Surrogate-model predictions

ML-r2SCAN+rVV10 run on Zr(101̄1)/Au(100) stack finished: work of separation = 3.9 J/m²
ML-r2SCAN+rVV10 run on CuAl(001)/BaWO₄(001) stack (remark: this method failed a lab check: work of separation) finished: work of separation = 0.9 J/m²
ML-r2SCAN+rVV10 run on Cr₃C(011)/Rh(110) stack finished: work of separation = 5.4 J/m²
ML-r2SCAN+rVV10 run on TiTc(110)/Sn(100) stack finished: work of separation = 3.3 J/m²
ML-r2SCAN+rVV10 run on ScB₂(112̄0)/HfB₂(101̄1) stack finished: work of separation = 3.7 J/m²
ML-r2SCAN+rVV10 run on Fd-3m LaPt2(111) on Pnma YFeO3(110) (remark: this method failed a lab check: work of separation) finished: work of separation = 2.7 J/m²
ML-r2SCAN+rVV10 run on ZrTe(101̄1)/Cu(111) stack finished: work of separation = 2.5 J/m²
ML-r2SCAN+rVV10 run on Fm-3m La(100) on Fm-3m CaF2(110) (remark: this method failed a lab check: work of separation) finished: work of separation = 0.9 J/m²
ML-r2SCAN+rVV10 run on P6/mmm LaCu2(0001) on Fm-3m Na2O(111) (remark: this method failed a lab check: work of separation) finished: work of separation = 0.8 J/m²
ML-r2SCAN+rVV10 run on K(100)/Sc₂C(0001) stack finished: work of separation = 0.7 J/m²
ML-r2SCAN+rVV10 run on LaNi₂(100)/SrHg(110) stack finished: work of separation = 1.7 J/m²
ML-r2SCAN+rVV10 run on Pt₂Si₃(0001)/VNi₃(101) stack finished: work of separation = 4.3 J/m²